Machine-learning estimates, not calculations

When cubic V3Si(100) on cubic VN(100) is calculated with ML-estimated r2SCAN+rVV10, the work of separation is 3 J/m².

When the AgMg(110)/MoN(10−11) interface is calculated with ML-estimated r2SCAN+rVV10 (remark: this method has passed no lab check, and failed one on pairs that react), the work of separation is 2.4 J/m².

We ran ML-estimated r2SCAN+rVV10 on cubic Ag(110) on orthorhombic ScSi(010) and found that its work of separation is 2.3 J/m².

We ran ML-estimated r2SCAN+rVV10 on cubic LaRu2(111) on rhombohedral Sr3P2O8(0001) (remark: this method failed a lab check: work of separation) and found that its work of separation is 1.3 J/m².

When cubic TaIr3(100) on tetragonal VNi3(001) is calculated with ML-estimated r2SCAN+rVV10, the work of separation is 5.8 J/m².

When orthorhombic SrCaGe(001) on rhombohedral NaInSe2(01-12) is calculated with ML-estimated r2SCAN+rVV10, the work of separation is 1 J/m².

When cubic ThRh3(100) on rhombohedral SrUO4(01-12) is calculated with ML-estimated r2SCAN+rVV10 (remark: this method failed a lab check: work of separation), the work of separation is 1.6 J/m².

When the Y(0001)/NiSi2(111) interface is calculated with ML-estimated r2SCAN+rVV10 (remark: this method has passed no lab check, and failed one on pairs that react), the work of separation is 3 J/m².

When cubic YRh2(100) on monoclinic TaSb2(10-1) is calculated with ML-estimated r2SCAN+rVV10, the work of separation is 2.3 J/m².

When Fm-3m Pt(111) on P4/mbm Hf3Si2(110) is calculated with ML-estimated r2SCAN+rVV10, the work of separation is 6.3 J/m².

We ran ML-estimated r2SCAN+rVV10 on orthorhombic Na3AgO2(001) on orthorhombic Bi2SiO5(100) and found that its work of separation is 0.7 J/m².

We ran ML-estimated r2SCAN+rVV10 on hexagonal Hf(10-11) on cubic PtAs2(100) (remark: this method failed a lab check: work of separation) and found that its work of separation is 3.7 J/m².

When Y(0001) on Al-ended Ti2AlC(0001) (211 MAX structure) is calculated with ML-estimated r2SCAN+rVV10 (remark: this method has passed no lab check, and failed one on pairs that react), the work of separation is 2.7 J/m².

When cubic Mo3Si(100) on cubic NbN(100) is calculated with ML-estimated r2SCAN+rVV10, the work of separation is 3.1 J/m².

When hexagonal ScB2(10-11) on cubic MgPd(110) is calculated with ML-estimated r2SCAN+rVV10, the work of separation is 2.7 J/m².

We ran ML-estimated r2SCAN+rVV10 on tetragonal MnPt(001) on hexagonal Ti2InN(0001) and found that its work of separation is 4.2 J/m².